Estimates, from a fitted model

Columns: ML-estimated formation enthalpy [eV/atom]; ML-estimated Debye temperature [kelvin]
Sm4Ge5O16: -2.80, 424
NdGe6N9: -0.40, 528
PtI2 (platinum(II) iodide): -0.16, 120
Pt7RuO16: -0.66, 382
BaMoF: -1.75, 227
La5Fe3: 0.00, 155
C2MgO6Sr: -2.43, 492
RbCl2: -1.50, 144